Estimates, from a fitted model

Columns: ML-estimated band gap [eV]; ML-estimated static dielectric constant; ML-estimated heat of formation [eV/atom]; ML-estimated average volume per atom [Å³]; ML-estimated highest Γ-point phonon frequency [wavenumbers]
Ge2.9Si0.1Bi3O10.5 is 3.58, 20.4, -1.64, 14.66, 924
LuNa2O3 is 4.98, 11.8, -2.64, 13.02, 543
Nd3TeAs2IO10 is 3.49, 12.2, -2.48, 16.51, 848
Bi0.6La1.4O3 is 3.12, 24.5, -2.95, 17.41, 611
SnBaEuS4 is 2.10, 11.5, -1.69, 27.6, 352
Ba6Bi4Sb6Te6Se15 is 0.59, 84, -0.88, 31.6, 185
HfNaAsS2 is 1.31, 19.2, -1.34, 22.3, 362
ScCs3Te3 is 2.51, 7.9, -1.35, 46.7, 221
Lu0.36Ho0.64VO4 is 3.67, 11.1, -3.16, 13.14, 901
Si3P4 is 1.33, 13.4, -0.23, 19.05, 536
H3B6Br0.02Cl0.98O10 is 7.22, 4.80, -2.22, 10.21, 2850
SnRhV is 0.47, 35.6, -0.40, 17.85, 232
Zn0.84Cu0.16O is 2.81, 9.1, -1.64, 11.70, 614
ScTeBrO3 is 3.78, 12.1, -2.19, 18.17, 743
GeVSe (P21/c, no. 14) is 0.48, 17.4, -0.57, 17.25, 304
Bi5ClO7 is 2.86, 28.2, -1.26, 18.20, 616
ZrHg3Sn2Cl6 is 2.25, 27.5, -1.13, 27.7, 273
SnO0.6S0.4 is 1.04, 21.5, -1.07, 20.7, 459
Ge4Rb10Se17Zn4 is 2.31, 7.8, -1.02, 31.1, 299
GaGd2Li3Cs2Cl14 is 5.45, 6.9, -2.26, 26.2, 353
PbRh6Ga5KO18 is 1.81, 14.7, -1.53, 10.87, 707
SnHgNa2Se4 is 1.92, 15.1, -0.73, 26.6, 250
B0.2C0.8N is 5.08, 4.03, 0.23, 11.98, 2209
Ga1.65Cu1.68Se1.32 is 1.43, 14.7, -0.38, 18.25, 252
ZnLiGeS4 is 3.24, 8.0, -0.87, 21.0, 436
Bi0.71Sb1.29Se2S is 0.90, 105, -0.28, 26.4, 256
SnGaKS4 is 2.81, 8.5, -0.94, 27.1, 410
B0.15La0.85ZnSbO (P4/nmm) is 0.75, 25.2, -1.76, 20.3, 574
Zn2Sb3Te3I7 is 1.54, 20.1, -0.38, 36.9, 196
Rb2TeF6 is 5.00, 7.2, -2.57, 18.12, 543
In2Se1.8Te1.2 is 1.48, 9.8, -0.55, 32.9, 232
Na3.94K0.06PbO4 is 2.35, 8.5, -1.49, 15.60, 587